Rough figures, taken from calculations and perturbed at random.

Result for the GaP-on-Si(001) heterojunction, approximate DFT-HSE06 level, barrier height for electrons going from Si to GaP: about 0.1 eV.
What does approximate DFT-HSE06 give for the barrier height for electrons going from Si$_{0.25}$Ge$_{0.75}$ to Ge of the interface of Ge on Si0.25Ge0.75(001) (remark: the alloy is an ordered stand-in)? about 0.0 eV.
The approximate r²SCAN+rVV10 prediction for the ideal work of separation (unrelaxed) of monolayer InSe on TaS2 is about 0.41 J m⁻².
Entry for the complex formed by antisite N on the O sublattice and antisite N on the O sublattice in sinoite (Si$_{2}$N$_{2}$O): approximate DFT-HSE06 (+1/0) level relative to the valence band maximum = about 1.7 eV.
The (-1/-2) level relative to the valence band maximum for Ti on Al's site next to interstitial H in wurtzite AlN (P63mc), according to approximate PBE0, is 6.3 eV.
Approximate DFT-HSE06 association energy (positive if bound) for neutral pair from neutral constituents for the complex formed by a substitutional Al impurity at the Hf site and a substitutional F impurity at the O site in baddeleyite-type HfO$_{2}$: 5.2 eV.
Evaluating the work of separation W$_{sep}$ without relaxation for crystalline Zr3TaN4 on amorphous ZrO2 with 4.5 O/nm² between them (remark: a learned potential made the glass) with approximate DFT-r2SCAN gives 4.7 J m⁻².
According to approximate DFT-HSE06, the association energy (positive if bound) for neutral pair from neutral constituents for the complex formed by a substitutional Sn atom and H at an interstitial site in diamond (C) equals -0.18 eV.
For the tetragonal Ga$_{2}$AsP (100) [zincblende (110)]/cubic CaF$_{2}$ (110) heterojunction, approximate r²SCAN+rVV10 with HSE06 band edges gives the barrier height for holes going from Ga$_{2}$AsP to CaF$_{2}$ as about 5.4 eV.
For a system consisting of the complex formed by a substitutional B impurity at the Al site and a substitutional Ge impurity at the Al site in wurtzite AlN, the approximate DFT-HSE06 metastable (+1/0) level relative to the valence band maximum is 5.5 eV.
